ZrHf<sub>4</sub>Si<sub>4</sub>O (space group #12) | ML-DFT (r2SCAN) | estimated band gap 0.00 eV
Ga2As2P6O23 (space group P21/c) | ML-DFT (r2SCAN) | electronic permittivity 2.72
La0.5Bi0.5ScO3/KTaO3 on Ba0.5Sr0.5TiO3(001) | an ML model of a dielectric-dependent hybrid with spin–orbit coupling (remark: this method failed a lab check) | hole barrier from the first layer into the second 1.09 eV
AlGaZnGeP<sub>4</sub> (space group #4), (101)-oriented surface | ML-DFT (r2SCAN) | surface energy 0.94 J/m2
interface of In<sub>0.0625</sub>Ga<sub>0.9375</sub>As with MgS, strained to Ge (110) | ML-HSE06 with spin–orbit coupling (remark: this method failed a lab check) | hole barrier from the first layer into the second 2.52 eV
Zr<sub>6</sub>P (space group #6) | ML-DFT (r2SCAN) | formation energy -0.47 eV/atom
FGaO₄S (space group C2/c, No. 15) | ML-DFT (r2SCAN) (remark: without LO-TO splitting) | highest zone-center phonon 1223 cm-1
GaFe<sub>3</sub>V<sub>2</sub> (space group #164), (11-20)-oriented surface | ML-RPBE | adsorption energy of H by RPBE -0.73 eV
AlNiDy<sub>3</sub>S<sub>7</sub> (space group #173) | ML-DFT (r2SCAN) | hole mass 2.63 m_e
interface between crystalline TiZrN<sub>2</sub> and amorphous SiO<sub>2</sub> | ML-DFT (r2SCAN) (remark: a learned potential made the glass) | unrelaxed work of separation 1.14 J/m²
amorphous Hf52Sb19Se29 | ML-r²SCAN with HSE06's shift (remark: a learned potential made the glass; this method failed a lab check) | estimated Tauc gap 2.23 eV
Rb5SnP3 (space group Pnma), (010) surface, from the bulk band edges | ML-DFT (r2SCAN) | ionization potential 2.26 eV
Ni<sub>2</sub>As (space group #129) | ML-DFT (r2SCAN) | resistivity at 300 K 25.4 μΩ cm
ScW<sub>2</sub> (space group #60), (101)-oriented surface | ML-DFT (r2SCAN) | surface energy 2.42 J/m2
Nd<sub>2</sub>FrTe<sub>3</sub> (space group #187) | ML-DFT (r2SCAN) (remark: 4f levels left out) | estimated band gap 0.00 eV
amorphous B91Pb9 oxynitride with 75% N | ML-DFT (r2SCAN) (remark: a learned potential made the glass) | static dielectric constant 7.09
BaBi2O4 (space group C2/m), Ni on Bi's site | ML-r²SCAN+rVV10 with HSE06 band edges (remark: further charges may be stable) | transition level above valence band (+1/0) 0.94 eV
ML PtS<sub>2</sub> supported on 1T-TaS<sub>2</sub> | ML-r²SCAN+rVV10 | unrelaxed work of separation 0.28 J/m²
Ni(001)/Zr-terminated ZrB<sub>2</sub>(0001) (aluminium diboride type) interface | ML-r²SCAN+rVV10 (remark: this method failed a lab check) | work of separation 5.24 J/m²
Eu<sub>2</sub>GeO<sub>7</sub>C (space group #2) | ML-hybrid DFT (HSE06) | estimated band gap 2.79 eV
Ni(NO3)2 (space group Pmn21), (010) surface | ML-r²SCAN+U+rVV10 | ionization potential 7.88 eV
MnMg<sub>4</sub>S<sub>5</sub> (space group #82) | ML-r²SCAN+rVV10 and HSE06 | electronic permittivity 3.94
Pt<sub>2</sub>Y<sub>7</sub>Se<sub>2</sub> (space group #44) | ML-r²SCAN+rVV10 | shear modulus 34.6 GPa
Ru<sub>2</sub>Hf<sub>2</sub>Ge (space group #71) | ML-DFT (r2SCAN) | estimated band gap 0.00 eV
amorphous Si39Al39Ta22 oxynitride with 27% N | ML-DFT (r2SCAN) (remark: a learned potential made the glass) | formation energy -2.41 eV/atom
SnBeCu<sub>2</sub>Se<sub>4</sub> (space group #82), N on the Se site | ML-DD-RSH-CAM (remark: further charges may be stable) | transition level above valence band (0/-1) 0.54 eV
NbSr<sub>3</sub>O<sub>6</sub> (space group #14) | ML-DFT (r2SCAN) | formation energy -2.94 eV/atom
InAs0.5P0.5/AlP0.375Sb0.625 on GaP(001) | ML-HSE06 with spin–orbit coupling (remark: this method failed a lab check) | hole barrier from the first layer into the second -0.26 eV
NpSr<sub>2</sub>S<sub>4</sub> (space group #55) | ML-r²SCAN+rVV10 (remark: without LO-TO splitting) | highest zone-center phonon 312 cm-1
ZnScGeH (space group #129) | ML-DFT (r2SCAN) | resistivity at 300 K 38.3 μΩ cm
LaScO3/BiSc0.25Lu0.75O3 on SrHfO3(001) | an ML model of a dielectric-dependent hybrid with spin–orbit coupling (remark: this method failed a lab check) | hole barrier from the first layer into the second -0.91 eV
N dissolved in W at 750 K | ML-DFT (r2SCAN) | free energy of segregation to grain boundaries -2.80 eV